| Formula | Functional | Remark | ΔEf [eV per atom] |
|---|---|---|---|
| amorphous Mn52Al28B20 | ML-DFT-r2SCAN | a learned potential made the glass | -0.03 |
| Hf₀.₃₉Cr₀.₃₉H₀.₂₂ glass (ρ = 2.244 g/cm³) | ML-r2SCAN+rVV10 | a learned potential made the glass | 0.08 |
| amorphous Sb11Sn22Se67 | ML-r2SCAN+rVV10 | a learned potential made the glass | -0.22 |
| amorphous Ba47Hf44Ga9 oxide | ML-r2SCAN+rVV10 | a learned potential made the glass | -3.35 |
| germanium silicon oxide glass (Si/(Ge+Si) = 0.18) | ML-r2SCAN+rVV10 | a learned potential made the glass | -1.94 |
| amorphous Ge34Ba66 | ML-r2SCAN+rVV10 | a learned potential made the glass | -0.46 |
| Si₀.₃₉S₀.₃₄Ge₀.₂₇ glass | ML-r2SCAN+rVV10 | a learned potential made the glass | -0.16 |
| scandium boron silicon oxynitride glass (Sc₀.₃₇B₀.₃₅Si₀.₂₈O₁.₂₉₇N₀.₂₂₉) | ML-r2SCAN+rVV10 | a learned potential made the glass | -2.83 |